1. Fe-Si-Zr metallic glass (21 at.% Si and 8 at.% Zr, balance Fe): ML-DFT (r2SCAN) (remark: a learned potential made the glass) gravimetric density 6.89 g/cm³
2. a-HfSiON (25.8 at.% Hf, 12.7 at.% Si, 30.8 at.% O and 30.8 at.% N): ML-r2SCAN+rVV10 (remark: a learned potential made the glass) gravimetric density 7.89 g/cm³
3. a-Se-Ta-Sb (22 at.% Ta and 18 at.% Sb, balance Se): ML-r2SCAN+rVV10 (remark: a learned potential made the glass) gravimetric density 6.59 g/cm³
4. a-AlLuON (35 at.% Al, 10.5 at.% Lu, 27.3 at.% O and 27.3 at.% N): ML-r2SCAN+rVV10 (remark: a learned potential made the glass) gravimetric density 4.92 g/cm³
5. amorphous aluminum magnesium silicon oxide (Al0.5Mg0.28Si0.22O1.47): ML-r2SCAN+rVV10 (remark: a learned potential made the glass) gravimetric density 2.91 g/cm³
6. amorphous zirconium aluminum hafnium oxide (Zr0.43Al0.41Hf0.16O1.795): ML-r2SCAN+rVV10 (remark: a learned potential made the glass) gravimetric density 5.45 g/cm³
7. a-Se-Ta-Te-S (29 at.% Ta, 23 at.% Te and 9 at.% S, balance Se): ML-r2SCAN+rVV10 (remark: a learned potential made the glass) gravimetric density 6.96 g/cm³
8. a-SiAlON (27.1 at.% Si, 12.2 at.% Al, 37.7 at.% O and 23.1 at.% N): ML-r2SCAN+rVV10 (remark: a learned potential made the glass) gravimetric density 2.81 g/cm³
9. amorphous Ge45Zr27Co18Te10 oxide: ML-r2SCAN+rVV10 (remark: a learned potential made the glass) gravimetric density 4.73 g/cm³
10. amorphous aluminum boron phosphorus oxide (Al0.58B0.22P0.2O1.7): ML-r2SCAN+rVV10 (remark: a learned potential made the glass) gravimetric density 2.64 g/cm³
11. amorphous silicon aluminum tantalum oxide (Si0.68Al0.17Ta0.15O1.99): ML-r2SCAN+rVV10 (remark: a learned potential made the glass) gravimetric density 3.12 g/cm³
12. amorphous tantalum scandium oxide (Ta0.91Sc0.09O2.41): ML-r2SCAN+rVV10 (remark: a learned potential made the glass) gravimetric density 7.34 g/cm³
13. W-B-Mg metallic glass (33 at.% B and 5 at.% Mg, balance W): ML-DFT (r2SCAN) (remark: a learned potential made the glass) gravimetric density 15.38 g/cm³
14. a-Te-Ge-Zr (25 at.% Ge and 18 at.% Zr, balance Te): ML-r2SCAN+rVV10 (remark: a learned potential made the glass) gravimetric density 5.44 g/cm³
15. amorphous aluminum calcium zirconium bismuth oxide (Al0.47Ca0.35Zr0.09Bi0.09O1.37): ML-r2SCAN+rVV10 (remark: a learned potential made the glass) gravimetric density 3.88 g/cm³
16. amorphous Ge45As15Sb21Te19: ML-r2SCAN+rVV10 (remark: a learned potential made the glass) gravimetric density 5.54 g/cm³
17. amorphous La77Si14Mo9 oxide: ML-r2SCAN+rVV10 (remark: a learned potential made the glass) gravimetric density 5.86 g/cm³
18. a-Te-S-Sn (31 at.% S and 19 at.% Sn, balance Te): ML-r2SCAN+rVV10 (remark: a learned potential made the glass) gravimetric density 4.96 g/cm³
19. a-SiSrON (34.1 at.% Si, 6.5 at.% Sr, 28.5 at.% O and 30.9 at.% N): ML-r2SCAN+rVV10 (remark: a learned potential made the glass) gravimetric density 3.07 g/cm³
20. a-In-Te-As-Se (28 at.% Te, 17 at.% As and 7 at.% Se, balance In): ML-r2SCAN+rVV10 (remark: a learned potential made the glass) gravimetric density 6.07 g/cm³
21. amorphous Sr71Ni29 oxide: ML-r2SCAN+rVV10 (remark: a learned potential made the glass) gravimetric density 4.65 g/cm³
22. a-Si-B-Ta (42 at.% B and 12 at.% Ta, balance Si): ML-DFT (r2SCAN) (remark: a learned potential made the glass) gravimetric density 5.97 g/cm³
23. amorphous tantalum hafnium aluminum oxide (Ta0.85Hf0.12Al0.03O2.41): ML-r2SCAN+rVV10 (remark: a learned potential made the glass) gravimetric density 7.61 g/cm³
24. a-Ni-Mo-Zr-N (26 at.% Mo, 21 at.% Zr and 15 at.% N, balance Ni): ML-DFT (r2SCAN) (remark: a learned potential made the glass) gravimetric density 8.29 g/cm³